Surrogate-model predictions (not first-principles results)

We ran ML-DFT-r2SCAN on Sn2Sc6ZrMg3O6 in Pmmn, #59 and found that its width of hyperbolic range is 0.252 eV.
When zirconium carbide (Zr3C) in P-3m1, #164 is calculated with ML-DFT-r2SCAN, the width of hyperbolic range is 0.000 eV.